These calculated values have been blurred a little, so none is exact

approximate HSE06 gives Si at a site normally held by Ge with Al at a site normally held by Ge as its nearest neighbour in rutile GeO2 a pair binding energy at total charge -1 of -0.41 eV.